Machine-learning estimates, not calculations

The aluminum-lithium pair (Al(Hf)–Li(Hf)) in monoclinic HfO2 was studied in ML-estimated HSE06 (remark: shallow levels aren't counted), where its ε(0/-1) − E_v equals 1.16 eV.

B on Zr's site next to Sr on Zr's site in monoclinic ZrO2 [P21/c] was studied in ML-estimated HSE06 (remark: shallow levels aren't counted), where its ε(-1/-3) − E_v equals 1.98 eV.

Within estimated HSE06, Ge on Ga's site next to interstitial Be in zinc-blende GaSb [F-43m] (remark: shallow levels aren't counted) is found to have an ε(+3/+1) − E_v of 0.02 eV.

The calcium-sulfur pair (Ca(Ge)–S(O)) in α-quartz GeO2 was studied in ML-HSE06 (remark: shallow levels aren't counted), where its ε(0/-1) − E_v equals 3.31 eV.

As on Mg's site next to interstitial Na in MgO [Fm-3m] was studied in ML-HSE06 (remark: shallow levels aren't counted), where its ε(0/-1) − E_v equals 6.25 eV.

Within estimated HSE06, a defect pair of the lithium interstitial and the vanadium interstitial in diamond cubic Si (remark: shallow levels aren't counted) is found to have an ε(+2/+1) − E_v of 0.53 eV.

Within surrogate HSE06, the copper-nickel pair (Cu(i)–Ni(i)) in β-Ga2O3 [C2/m] (remark: shallow levels aren't counted) is found to have an ε(+3/+2) − E_v of 2.13 eV.

Within ML-HSE06, the gallium-scandium pair (Ga(Si)–Sc(C)) in 3C-SiC (remark: shallow levels aren't counted) is found to have an ε(+2/+1) − E_v of 0.12 eV.

Within ML-predicted HSE06, the silicon-tantalum pair (Si(Mo)–Ta(Mo)) in 2H-MoS2 [P6_3/mmc] (remark: shallow levels aren't counted) is found to have an ε(-2/-3) − E_v of 1.26 eV.

The arsenic-magnesium pair (As(N)–Mg(B)) in h-BN [P6_3/mmc] was studied in estimated HSE06 (remark: shallow levels aren't counted), where its ε(0/-1) − E_v equals 3.5 eV.

A defect pair of sodium substituting for silicon and the vanadium interstitial in quartz (SiO2) [P3_221] was studied in estimated HSE06 (remark: shallow levels aren't counted), where its ε(+1/0) − E_v equals 3.05 eV.

Within ML-predicted HSE06, Mg on Sn's site next to Mg on Sn's site in rutile SnO2 [P42/mnm] (remark: shallow levels aren't counted) is found to have an ε(-2/-3) − E_v of 2.18 eV.

Within estimated HSE06, the beryllium-fluorine pair (Be(La)–F(O)) in A-type La2O3 (remark: shallow levels aren't counted) is found to have an ε(0/-2) − E_v of 4.9 eV.

The iron-hydrogen pair (Fe(Al)–H(i)) in wurtzite AlN [P6_3mc] was studied in estimated HSE06 (remark: shallow levels aren't counted), where its ε(-1/-2) − E_v equals 4.19 eV.

Within estimated HSE06, the barium-barium pair (Ba(In)–Ba(In)) in c-In2O3 (remark: shallow levels aren't counted) is found to have an ε(0/-1) − E_v of 1.08 eV.

The gallium-nitrogen pair (Ga(Si)–N(O)) in zircon-type HfSiO4 was studied in ML-HSE06 (remark: shallow levels aren't counted), where its ε(+3/+1) − E_v equals 1.55 eV.